Rough figures, taken from calculations and perturbed at random

| formula | space group | system | theory | remark | result |
|---|---|---|---|---|---|
| monoclinic HfO2 | - | Zr on the Hf sublattice next to a single H interstitial | approximate HSE06 | - | binding energy for Zr_Hf(0) + H_i(+1) → Zr_Hf–H_i(+1) -0.3 eV |
| bulk 2H-MoS2 | - | complex of a Cl_S substitution and a H_i interstitial | approximate HSE06 | - | binding energy (positive if they attract) (Cl_S(+1) + H_i(+1) → Cl_S–H_i(+2)) 0.06 eV |
| zinc-blende GaAs | F-43m | single Mg atom replacing Ga paired with the As vacancy at nearest-neighbour distance | approximate HSE06 | v_As can rearrange into a lower defect | fixed-charge binding energy for Mg_Ga(-1) + v_As(+1) → Mg_Ga–v_As(0) 1 eV |
| zinc-blende CdTe | F-43m | Na substituting for Cd beside Cl on the Te site | approximate HSE06 | - | pair binding energy for a Fermi level at the conduction band's bottom 0.76 eV |
| hexagonal GaN | - | nearest-neighbor pair of a missing nitrogen atom and tin on the gallium site | approximate HSE06 | - | association energy for Sn_Ga(+1) + v_N(0) → Sn_Ga–v_N(+1) 1.01 eV |
| anatase TiO2 | - | Mg-on-Ti substitution and the O monovacancy side by side | approximate HSE06 | Mg_Ti–v_O(+2) is lower with its parts further apart; the host may rearrange around Mg_Ti–v_O(+2) | defect-pair binding energy for Mg_Ti(0) + v_O(+2) → Mg_Ti–v_O(+2) 0.4 eV |
| hexagonal La2O3 | - | substitutional Hf on the La site with one N atom in place of a host O atom as its nearest neighbour | approximate HSE06 | the host may rearrange around N_O(+2) | binding energy (positive if they attract) (Hf_La(+1) + N_O(+2) → Hf_La–N_O(+3)) 0.28 eV |
| bixbyite Y2O3 | - | Hf on the Y site paired with substitutional Hf on the Y sublattice | approximate HSE06 | - | binding energy associated with Hf_Y(+1) + Hf_Y(+1) → Hf_Y–Hf_Y(+2) -0.48 eV |
| monoclinic ZrO2 | - | complex of C substituting for O and Ta on the Zr site | approximate HSE06 | - | neutral complex dissociation energy 2.54 eV |
| 4H-SiC | P63mc | complex of P substituting for C and an extra, interstitial F atom | approximate HSE06 | - | binding energy (positive if they attract) (Fermi level at the conduction band's bottom) 1.08 eV |
| rutile GeO2 | - | 1NN complex of the H interstitial with H at an interstitial site | approximate HSE06 | - | binding energy of the neutral pair -0.05 eV |
| w-AlN | - | B_Al substitutional defect adjacent to a single Y atom replacing Al | approximate HSE06 | - | binding energy (positive if they attract) (B_Al(0) + Y_Al(0) + e⁻ → B_Al–Y_Al(-1)) 0.26 eV |
| β-Ga2O3 | - | substitutional Ti on the Ga sublattice next to a vacancy on the Ga site | approximate HSE06 | v_Ga can rearrange into a lower defect | fixed-charge binding energy for Ti_Ga(+1) + v_Ga(-3) → Ti_Ga–v_Ga(-2) 1.61 eV |
| cubic Sc2O3 | Ia-3 | N on O's site next to N on O's site | approximate HSE06 | the host may rearrange around N_O–N_O(+4) | reaction energy gain for N_O(+2) + N_O(+2) → N_O–N_O(+4) 2.75 eV |
| sinoite (Si2N2O) | - | O_N-V_N complex | approximate HSE06 | some electrons of O_N(-3) may be the host's own; v_N can rearrange into a lower defect | binding energy when E_F lies at the conduction band's bottom -1.06 eV |
| cubic diamond (C) | - | Be_C-S_C complex | approximate HSE06 | - | energy gain upon Be_C(-2) + S_C(+2) → Be_C–S_C(0) 6.29 eV |
| cubic GaSb | - | complex of a missing antimony atom and a hydrogen interstitial | approximate HSE06 | v_Sb–H_i can rearrange into a lower defect; v_Sb can rearrange into a lower defect | binding energy for E_F pinned at mid-gap 1.71 eV |
| Hf0.5Zr0.5O2 in hafnia's polar orthorhombic form, with Hf and Zr in alternate (001) planes | - | La on Hf's site next to Mg on Hf's site | approximate HSE06 | the host may rearrange around La_Hf–Mg_Hf(+2); the host may rearrange around La_Hf(+1); the host may rearrange around Mg_Hf(+1); a lower state of Mg_Hf(+1) may be missing | binding energy (attraction positive) for La_Hf(+1) + Mg_Hf(+1) → La_Hf–Mg_Hf(+2) 0.84 eV |
| α-Al2O3 | - | nearest-neighbour configuration of a single C atom replacing O and interstitial Cu | approximate HSE06 | C_O–Cu_i(+5) can rearrange into a lower defect; C_O–Cu_i(+5) may not be converged; the host may rearrange around C_O–Cu_i(+5); a level of C_O–Cu_i may be missing | binding energy for C_O(+3) + Cu_i(+2) → C_O–Cu_i(+5) -0.79 eV |
| bulk 2H-WS2 | - | Ta-on-W substitution next to the Cl_S substitutional defect | approximate HSE06 | - | association energy for Cl_S(+1) + Ta_W(-1) → Cl_S–Ta_W(0) 1.13 eV |
| SiGe, ordered as zinc blende (the real alloy is random) | - | nearest-neighbour configuration of an interstitial O atom and substitutional C on the Si site | approximate HSE06 | C_Si–O_i(0) can rearrange into a lower defect; C_Si(0) can rearrange into a lower defect | stabilization energy of the pair in C_Si(0) + O_i(0) → C_Si–O_i(0) 0.53 eV |
| zinc-blende InP | - | complex of a Cd atom occupying an In site and Zn at an In site | approximate HSE06 | the host may rearrange around Cd_In–Zn_In(0) | neutral binding energy 0.46 eV |
| cubic CaF2 | - | fluorine vacancy next to a fluorine vacancy | approximate HSE06 | - | binding energy (positive if they attract) (v_F(-1) + v_F(0) → v_F–v_F(-1)) 0.14 eV |
| c-Si | - | Sn_Si-N_i complex | approximate HSE06 | - | binding energy (positive if they attract) (Fermi level at mid-gap) 0.42 eV |